Machine-learning estimates, not calculations

ML-HSE06 run on 3C-SiC (F-43m, no. 216), arsenic–sulfur defect pair (As_C–S_C) finished: binding energy Eb for As_C• + S_C•• + 2 e⁻ → (As_C-S_C)• (energy released on pairing) = -0.47 eV